Predictions of a model fitted to DFT for materials that may not exist (not first-principles results).

With ML-r2SCAN+rVV10, we obtain for Ni(111) bonded to TiO2-terminated BaTiO<sub>3</sub>(001) (cubic perovskite structure) (remark: this method failed a lab check) a work of interfacial separation per unit area of 1.8 J/m2.

Calculations on Ir(111) on Sn-ended Ti2SnC(0001) (211 MAX structure) with ML-r2SCAN+rVV10 (remark: this method failed a lab check) yield a work of interfacial separation per unit area of 3.4 J/m2.

With ML-r2SCAN+rVV10, we obtain for CoAl(110) bonded to Y<sub>2</sub>Si<sub>2</sub>O<sub>7</sub>(110) (thortveitite structure) (remark: this method failed a lab check) a work of interfacial separation per unit area of 1.0 J/m2.

Calculations on Ag(001) bonded to B-terminated MgB<sub>2</sub>(10−14) (aluminium diboride structure) with ML-r2SCAN+rVV10 (remark: this method failed a lab check) yield a work of interfacial separation per unit area of 1.8 J/m2.

With ML-r2SCAN+rVV10, we obtain for Pt(001) on Ta2C(0001) (anti-CdI2 structure) (remark: this method failed a lab check) a work of interfacial separation per unit area of 6.4 J/m2.

Calculations on Mo(110) bonded to Ti-terminated Ti<sub>2</sub>SC(0001) (211 MAX structure) with ML-r2SCAN+rVV10 (remark: this method failed a lab check) yield a work of interfacial separation per unit area of 4.7 J/m2.

Calculations on Pb(111) bonded to Ti<sub>2</sub>N(101) (anti-rutile structure) with ML-r2SCAN+rVV10 (remark: this method failed a lab check) yield a work of interfacial separation per unit area of 2.0 J/m2.

Calculations on Al(001) bonded to PtCoO<sub>2</sub>(01−12) (delafossite structure) with ML-r2SCAN+rVV10 (remark: this method failed a lab check) yield a work of interfacial separation per unit area of 3.0 J/m2.

With ML-r2SCAN+rVV10, we obtain for Ru(0001) on Nb-ended Nb2AlC(0001) (211 MAX structure) (remark: this method failed a lab check) a work of interfacial separation per unit area of 5.9 J/m2.

With ML-r2SCAN+rVV10, we obtain for Ba(110) bonded to Pt-terminated PtCoO<sub>2</sub>(0001) (delafossite structure) (remark: this method failed a lab check) a work of interfacial separation per unit area of 3.6 J/m2.

Calculations on Ag(001) bonded to Mo-terminated Mo<sub>3</sub>Si(001) (A15 structure) with ML-r2SCAN+rVV10 (remark: this method failed a lab check) yield a work of interfacial separation per unit area of 2.5 J/m2.

Calculations on Ba(110) bonded to MgO(110) (rock salt structure) with ML-r2SCAN+rVV10 (remark: this method failed a lab check) yield a work of interfacial separation per unit area of 1.5 J/m2.

Calculations on NiAl(110) bonded to LaOCl(001) (matlockite structure) with ML-r2SCAN+rVV10 (remark: this method failed a lab check) yield a work of interfacial separation per unit area of 0.3 J/m2.

Calculations on Rh(001) bonded to TiSi<sub>2</sub>(001) (C49 structure) with ML-r2SCAN+rVV10 (remark: this method failed a lab check) yield a work of interfacial separation per unit area of 5.4 J/m2.

With ML-r2SCAN+rVV10, we obtain for Cu3Au(111) on SiO2(111) (α-cristobalite structure) (remark: this method failed a lab check) a work of interfacial separation per unit area of 0.6 J/m2.

With ML-r2SCAN+rVV10, we obtain for Ni(111) on MoC(10−11) (tungsten carbide structure) (remark: this method failed a lab check) a work of interfacial separation per unit area of 4.1 J/m2.

With ML-r2SCAN+rVV10, we obtain for Pd(001) bonded to TiO<sub>2</sub>(101) (rutile structure) (remark: this method failed a lab check) a work of interfacial separation per unit area of 1.3 J/m2.

Calculations on Pd(111) bonded to Ta-terminated Ta<sub>2</sub>B(001) (CuAl2 structure) with ML-r2SCAN+rVV10 (remark: this method failed a lab check) yield a work of interfacial separation per unit area of 5.5 J/m2.

With ML-r2SCAN+rVV10, we obtain for CuAu(101) bonded to YTaO<sub>4</sub>(010) (M′-fergusonite structure) (remark: this method failed a lab check) a work of interfacial separation per unit area of 0.6 J/m2.

With ML-r2SCAN+rVV10, we obtain for Cr(110) on CaCO3(10−14) (calcite structure) (remark: this method failed a lab check) a work of interfacial separation per unit area of 0.9 J/m2.

With ML-r2SCAN+rVV10, we obtain for Cr(110) on NbO(110) (niobium monoxide structure) (remark: this method failed a lab check) a work of interfacial separation per unit area of 3.4 J/m2.

Calculations on Ir(111) bonded to MgGa<sub>2</sub>O<sub>4</sub>(001) (spinel structure) with ML-r2SCAN+rVV10 (remark: this method failed a lab check) yield a work of interfacial separation per unit area of 1.0 J/m2.

Calculations on Pt<sub>3</sub>Sn(111) bonded to LiYF<sub>4</sub>(112) (scheelite structure) with ML-r2SCAN+rVV10 (remark: this method failed a lab check) yield a work of interfacial separation per unit area of 0.5 J/m2.

Calculations on Al(111) bonded to B-terminated VB<sub>2</sub>(0001) (aluminium diboride structure) with ML-r2SCAN+rVV10 (remark: this method failed a lab check) yield a work of interfacial separation per unit area of 2.8 J/m2.

With ML-r2SCAN+rVV10, we obtain for Be(0001) on TaC(110) (rock salt structure) (remark: this method failed a lab check) a work of interfacial separation per unit area of 3.8 J/m2.

Calculations on CuZn(110) on ZrN(001) (rock salt structure) with ML-r2SCAN+rVV10 (remark: this method failed a lab check) yield a work of interfacial separation per unit area of 2.2 J/m2.

Calculations on Cu(001) bonded to Si-terminated La<sub>2</sub>SiO<sub>5</sub>(010) (X1 oxyorthosilicate structure) with ML-r2SCAN+rVV10 (remark: this method failed a lab check) yield a work of interfacial separation per unit area of 0.9 J/m2.

With ML-r2SCAN+rVV10, we obtain for Ni(111) bonded to TiC(001) (rock salt structure) (remark: this method failed a lab check) a work of interfacial separation per unit area of 3.4 J/m2.

Calculations on Sb(0001) bonded to TiO2-terminated SrTiO<sub>3</sub>(001) (cubic perovskite structure) with ML-r2SCAN+rVV10 (remark: this method failed a lab check) yield a work of interfacial separation per unit area of 0.4 J/m2.

Calculations on AgMg(110) bonded to In<sub>2</sub>O<sub>3</sub>(01−12) (corundum structure) with ML-r2SCAN+rVV10 (remark: this method failed a lab check) yield a work of interfacial separation per unit area of 1.9 J/m2.

Calculations on Bi(0001) bonded to LaInO<sub>3</sub>(010) (orthorhombic perovskite structure) with ML-r2SCAN+rVV10 (remark: this method failed a lab check) yield a work of interfacial separation per unit area of 1.3 J/m2.

With ML-r2SCAN+rVV10, we obtain for Pt(001) bonded to Zr-terminated Zr<sub>2</sub>SnC(0001) (211 MAX structure) (remark: this method failed a lab check) a work of interfacial separation per unit area of 6.1 J/m2.